Learned estimates of DFT results for known or invented materials (not simulated directly)

| compound | functional | remark | density [g/cm³] |
|---|---|---|---|
| non-crystalline GeSeS (atomic ratio Ge:Se:S = 35:49:16) | ML-r²SCAN+rVV10 | a learned potential made the glass | 3.89 |
| non-crystalline GeSiSbTe (atomic ratio Ge:Si:Sb:Te = 8:20:34:38) | ML-r²SCAN+rVV10 | a learned potential made the glass | 5.21 |
| amorphous Ga65Si35 oxide | ML-r²SCAN+rVV10 | a learned potential made the glass | 3.93 |
| amorphous K19Se58Te23 | ML-r²SCAN+rVV10 | a learned potential made the glass | 4.61 |
| non-crystalline Zn33.1Mg6.7Al6.7Ga1.4O52 | ML-r²SCAN+rVV10 | a learned potential made the glass | 4.76 |
| a-CoHfB (atomic ratio Co:Hf:B = 80:6:14) | ML-r2SCAN | a learned potential made the glass | 9.27 |
| glassy titanium zirconium calcium oxide (Zr/(Ti+Zr+Ca) = 0.11, Ca/(Ti+Zr+Ca) = 0.1) | ML-r²SCAN+rVV10 | a learned potential made the glass | 4.03 |
| a-FeTaSiB (atomic ratio Fe:Ta:Si:B = 40:27:22:11) | ML-r2SCAN | a learned potential made the glass | 10.21 |
| non-crystalline CoSiBP (atomic ratio Co:Si:B:P = 28:50:12:10) | ML-r2SCAN | a learned potential made the glass | 4.86 |
| non-crystalline Si–Sr–Al–O–N (19.2 at.% Si, 14.7 at.% Sr, 10.7 at.% Al, 27.7 at.% O and 27.7 at.% N) | ML-r²SCAN+rVV10 | a learned potential made the glass | 3.55 |
| non-crystalline AsSeS (atomic ratio As:Se:S = 14:63:23) | ML-r²SCAN+rVV10 | a learned potential made the glass | 3.77 |
| a-MoCoB (atomic ratio Mo:Co:B = 55:15:30) | ML-r2SCAN | a learned potential made the glass | 8.95 |
| non-crystalline Si–La–O–N (20.7 at.% Si, 17.6 at.% La, 49.3 at.% O and 12.3 at.% N) | ML-r²SCAN+rVV10 | a learned potential made the glass | 4.67 |
| non-crystalline GeSbS (atomic ratio Ge:Sb:S = 19:48:33) | ML-r²SCAN+rVV10 | a learned potential made the glass | 4.86 |
| non-crystalline Hf–Al–Zr–Ba–O–N (16.5 at.% Hf, 9.2 at.% Al, 7.3 at.% Zr, 3.7 at.% Ba, 60.2 at.% O and 3.2 at.% N) | ML-r²SCAN+rVV10 | a learned potential made the glass | 6.86 |
| non-crystalline GeSbS (atomic ratio Ge:Sb:S = 11:37:52) | ML-r²SCAN+rVV10 | a learned potential made the glass | 4.12 |
| non-crystalline NiNbGeSe (atomic ratio Ni:Nb:Ge:Se = 25:11:9:55) | ML-r²SCAN+rVV10 | a learned potential made the glass | 5.31 |
| non-crystalline CaAsS (atomic ratio Ca:As:S = 17:29:54) | ML-r²SCAN+rVV10 | a learned potential made the glass | 3.17 |
| non-crystalline GeSbTe (atomic ratio Ge:Sb:Te = 5:3:92) | ML-r²SCAN+rVV10 | a learned potential made the glass | 5.71 |
| non-crystalline GeSiTeSe (atomic ratio Ge:Si:Te:Se = 8:5:32:55) | ML-r²SCAN+rVV10 | a learned potential made the glass | 4.67 |
| non-crystalline HfGeAsSe (atomic ratio Hf:Ge:As:Se = 8:5:14:73) | ML-r²SCAN+rVV10 | a learned potential made the glass | 4.71 |
| amorphous Ca40La34Ti26 oxide | ML-r²SCAN+rVV10 | a learned potential made the glass | 4.52 |
| non-crystalline Si–Al–Y–O–N (18.8 at.% Si, 11.8 at.% Al, 6.3 at.% Y, 60 at.% O and 3.2 at.% N) | ML-r²SCAN+rVV10 | a learned potential made the glass | 3.11 |
| non-crystalline GaGeSbTe (atomic ratio Ga:Ge:Sb:Te = 20:8:51:21) | ML-r²SCAN+rVV10 | a learned potential made the glass | 5.81 |